Predictions of a model fitted to DFT for real and hypothetical materials (not first-principles results)

Calculations on MoSe2(0001) covered by K2S3(110) with ML-r2SCAN+rVV10 with HSE06 band edges yield a valence offset (film less substrate) of 0.38 eV.

Calculations on the (10-17) surface of K2NaVF6 (space group R-3m) (from the bulk band edges) with ML-r2SCAN+U yield an ionization energy of 4.46 eV.

With ML-r2SCAN+rVV10, we obtain for the TaN-terminated tungsten carbide-type TaN(10−11)–Ba(110) interface (remark: this method failed a lab check) a work of separation of 1.73 J/m².

With ML-r2SCAN meta-GGA, we obtain for RhPb on Si(001), with segregated S an interface energy of -0.41 J/m².

With ML-r2SCAN meta-GGA, we obtain for the (132) surface of Hf6ReZn5 (space group Cmmm) a work function of 4.39 eV.

Calculations on the Li_Sr defect in Cl1 N10 Sb5 Sr8 (space group Imma) with ML-r2SCAN with HSE06 band edges (remark: further charges may be stable) yield a transition level above valence band (0/-1) of 0.13 eV.

Calculations on O13 Si3 Sr1 Y4 (space group P6_3) with ML-r2SCAN and HSE06 yield a static permittivity of 14.6.

With ML-r2SCAN meta-GGA, we obtain for As1 Cd1 P1 Si1 (space group Cc) a static permittivity of 12.7.

With ML-r2SCAN+rVV10, we obtain for melt-quenched amorphous Te70W30 (remark: a learned potential made the glass) a Young's modulus of 31.7 GPa.

Calculations on amorphous Hf76Bi24 oxynitride with 50% N with ML-r2SCAN meta-GGA (remark: a learned potential made the glass) yield a static dielectric constant of 26.7.

Calculations on GaP/InAs0.1875P0.8125 on GaAs(110) with ML-HSE06+SOC (remark: this method failed a lab check) yield an electron barrier from the first layer into the second of -0.31 eV.

Calculations on Ga5 Ru2 Sc1 Zr4 (space group P2_13) with ML-r2SCAN meta-GGA yield a plasma frequency of 1.78 eV.

With ML-HSE06 hybrid DFT, we obtain for SnSc2O4 (space group Imma) an estimated band gap of 2.43 eV.

Calculations on P-4m2 AlInAs2(112) [zincblende (110)] on Fm-3m Rb2TeCl6(110) with ML-r2SCAN+rVV10 with HSE06 band edges yield a valence offset (film less substrate) of 2.28 eV.

Calculations on Br1 Li7 N2 (space group Cmmm) with ML-r2SCAN+rVV10, quasi-harmonic to first order yield a mean linear thermal expansion at 300 K by r2SCAN of 26.4 10⁻⁶/K.

With ML-r2SCAN+rVV10 with HSE06 band edges, we obtain for cubic HfO2(111) covered by ZnTe(111)B a valence offset (film less substrate) of 3.20 eV.

With ML-r2SCAN meta-GGA, we obtain for As1 Dy1 S1 (space group Pnma) a shear modulus of 60 GPa.

With an ML model of the study of adsorption in HSE06 (starting from r2SCAN's structures), we obtain for the (001) Ba3 Be1 Cu2 Mn6 S12 surface (space group I222) an adsorption energy of O by HSE06 of 0.93 eV.

With ML-r2SCAN+rVV10, we obtain for a film of Pt2Si(100) on ZnO(10-10), fit 2 (remark: this method failed a lab check) a work of separation of 1.68 J/m².

With ML-r2SCAN+U, we obtain for NaSr2AgB2F12 (space group P-31c) a shear modulus of 14.9 GPa.

With ML-r2SCAN meta-GGA, we obtain for Ba1 O2 Pt1 Se1 (space group Cmcm) (remark: without LO-TO splitting) a top optical phonon of 601 cm-1.

Calculations on single-layer BiOCl in contact with Sb(0001) with ML-r2SCAN+rVV10 with HSE06 band edges (remark: this method failed a lab check) yield an electron barrier of -0.04 eV.

Calculations on K1 O8 Ta3 (space group Pmmn) with ML-r2SCAN meta-GGA (remark: without LO-TO splitting) yield a top optical phonon of 954 cm-1.

Calculations on two-layer CuCo2NH2I with ML-r2SCAN+rVV10 (remark: this method failed a lab check) yield a work of separation of 0.337 J/m².

Calculations on the SrHfO3/KTaO3 heterojunction, coherently strained to (001)-oriented SrTiO3 with an ML model of a dielectric-dependent hybrid+SOC (remark: this method failed a lab check) yield a hole barrier from the first layer into the second of -0.05 eV.

Calculations on melt-quenched amorphous (SiO2)0.611(La2O3)0.132(TiO2)0.192(Ga2O3)0.066 with ML-r2SCAN with HSE06's shift (remark: a learned potential made the glass; this method failed a lab check) yield an estimated Tauc gap of 4.63 eV.

Calculations on MnNi2Pt9 (space group P4/mmm) with ML-r2SCAN meta-GGA yield an estimated band gap of 0.00 eV.

With ML-r2SCAN meta-GGA, we obtain for Ga1 K1 Rb2 Sb2 (space group Ibam) a static permittivity of 11.3.

With ML-r2SCAN+rVV10, we obtain for Y6C2N (space group C2/m) a bulk modulus of 71 GPa.

Calculations on amorphous Fe77B9Nb14 with ML-r2SCAN meta-GGA (remark: a learned potential made the glass; the modulus is about 15% above a fully relaxed glass's) yield a Young's modulus of 146 GPa.

With ML-r2SCAN+rVV10, we obtain for amorphous Al79Zr17Ca4 oxide (remark: a learned potential made the glass) a density of 3.63 g/cm³.

Calculations on melt-quenched amorphous Ba2Te89S9 (at.%) with ML-r2SCAN+rVV10 (remark: a learned potential made the glass) yield a density of 5.55 g/cm³.